These calculated values have been blurred a little, so none is exact.

Q: What is the approximate hybrid DFT (HSE06) binding energy (neutral defects, isolated defects minus complex) for the As–F complex (As_Ge–F_O) in argutite (germania)? A: 1.0 eV.
Density functional theory with approximate r2SCAN+rVV10 puts the work of separation W_sep for AlN(10-10) (P63mc) with a LaP(100) (Fm-3m) overlayer at about 1.31 J/m².
What does approximate DFT (r2SCAN) give for the unrelaxed W_sep of the a-ZrO2/Mn3Al interface (remark: a learned potential made the glass)? 2.8 J/m².
If approximate hybrid DFT (HSE06) is used for Te on P's site next to Te on P's site in zinc-blende GaP (F-43m) (remark: the host may rearrange around Te_P–Te_P(0)), the resulting binding energy (neutral defects, isolated defects minus complex) is -0.1 eV.
